Estimated by a model fitted to DFT

Crystal  Symmetry  Case  Method  Binding energy for Fermi level at the host's own trapped hole's level (isolated defects minus complex) [eV]
monoclinic HfO2  P21/c  In on Hf's site next to Si on O's site  ML-HSE06  1.29